Learned estimates of DFT results (not simulated directly)

We ran ML-r2SCAN+rVV10 with HSE06 band edges on InSe (0001) [P63/mmc] on top of tetragonal MgF2 (100) and found that its valence band offset of the film with respect to the substrate is 5.74 eV.
When the (110) surface plane of MgBeO2 (Pna21) is calculated with an ML model of the study of adsorption in HSE06 (starting from r2SCAN's structures), the H2O adsorption energy (HSE06) is -1.04 eV.
We ran ML-r2SCANh on Na5NbO5 (C2/m) and found that its electronic part of the relative permittivity (εel) is 2.97.
We ran ML-r2SCAN with HSE06 band edges on a N-for-O substitution (N_{O}) in Sr3CaCu2O6 (Cm) (under the most favorable growth conditions for the defect) (remark: further charges may be stable) and found that its formation energy (EF = Eg/2) is 3.38 eV.
When amorphous calcium boron oxide (B/(Ca+B) = 0.47) is calculated with ML-r²SCAN (remark: a learned potential made the glass), the static relative permittivity is 9.6.
We ran ML-r²SCAN on the (10-2) surface plane of Sc(SO4)(OH) (P21/c) (from the bulk band edges) and found that its ionisation energy is 8.35 eV.
When InAs0.75Sb0.25/Al0.125Ga0.875Sb on InP(001) is calculated with ML-HSE06 with spin–orbit coupling (remark: this method failed a lab check), the conduction band offset of the second layer with respect to the first layer is 0.98 eV.
We ran ML-HSE on AgF3 (P6122) and found that its electronic part of the relative permittivity (εel) is 5.00.